Properties predicted by machine learning for known or invented materials (not simulated directly).

According to ML-r2SCAN+U, Mn1 Mo1 O6 Sr2 (space group I4/mmm, No. 139) has an electron effective mass of 1.45 m_e. At the ML-r²SCAN level, Ca<sub>3</sub>Ge<sub>2</sub>O<sub>6</sub>(OH)<sub>2</sub>·2H<sub>2</sub>O (space group Cc, No. 9) shows an electron effective mass of 0.47 m_e. At the ML-r2SCAN+rVV10 level, Fr6Li3Al5Zn6As12 (space group Amm2) shows an electron effective mass of 0.251 m_e. According to ML-r²SCAN, S2 Sc2 Te1 (space group Immm, No. 71) has an electron effective mass of 0.62 m_e. According to ML-r2SCAN+rVV10, Sr5TeSe4 (space group R-3m) has an electron effective mass of 0.40 m_e. According to ML-r²SCAN, At1 Li1 O3 (space group P6<sub>3</sub>, No. 173) has an electron effective mass of 0.78 m_e. According to ML-r²SCAN, Ba1 Cs1 P1 (space group P4/nmm, No. 129) has an electron effective mass of 0.39 m_e. According to ML-r²SCAN, ordered Cs<sub>1.75</sub>Na<sub>0.25</sub>Se (space group Pnma, No. 62) has an electron effective mass of 0.35 m_e.